Estimates, from a fitted model

For each compound: ML-estimated fundamental band gap [electronvolts]; ML-estimated maximum zone-centre phonon frequency [cm⁻¹]; ML-estimated atomic volume [Å^3]
LaV2BiO8, 2.6, 890, 13.95
Na₂CdGeO₄, 3.7, 750, 14.27
Mg0.88Co0.12S, 2.9, 360, 18.08
Cs₂ReH₉, 5.1, 2000, 15.62
Cs2AgBi0.51Sb0.49Br6, 2.1, 190, 36.0
Tb2O2(SeO4), 4.5, 850, 12.92
hexagonal Tb₃Mg₀.₅Si₀.₅Ge₀.₅S₇ (P6₃), 2.6, 500, 21.2
Cs2Cu2S4Ti, 2.3, 410, 24.5
BaNb₂V₂O₁₁, 2.1, 990, 14.98
Na₀.₄Li₀.₆Cu₂S₂, 1.4, 410, 16.33
Cs₂InGaSe₄, 2.7, 270, 34.5
Hf₀.₁Ti₀.₉Se₂, 0.08, 300, 22.0
Cu₀.₆₇₅Al₀.₆₂Ge₀.₂₉₂Sn₀.₀₇₃S₂, 2.3, 490, 19.72
CaTa2V2O11, 2.6, 1000, 14.24
AgVBP₂HO₉, 2.4, 2000, 10.97
Sc2Ru2Se7, 0.49, 290, 20.5
Ca1.6Sr0.4ZnN2, 1.8, 690, 16.73
NaSi₀.₁Ge₁.₉N₃, 3.5, 930, 12.12
Sc2Si1.9Ge0.1S7, 2.6, 620, 21.7
TlGa₂CuTe₄, 0.8, 220, 28.9
tetragonal Na₂EuGeS₄ (I-42m), 2.6, 380, 23.3
Rb₀.₀₅Cs₀.₉₅Fe₂As₂, 0.45, 290, 23.2
Sc2Se3, 1.5, 280, 23.9
MgCu2SnSe4, 1.2, 290, 23.8
Ta₂SeI₂O₁₁, 3.7, 950, 15.26
SmIO, 4.3, 460, 24.8
CdAsSe₃, 1.8, 280, 25.3
Na₃Mo₀.₉V₀.₁O₄F, 4.5, 950, 14.59
Ta3Mn2Li4Bi3O16, 2.4, 820, 12.16
BaSrCrCuO6, 1.4, 890, 14.25
SmAsS₄, 2.4, 440, 23.9
cubic Cs₂Pb₀.₂Sn₀.₈I₂Br₄ (Fm-3m), 1.8, 200, 39.4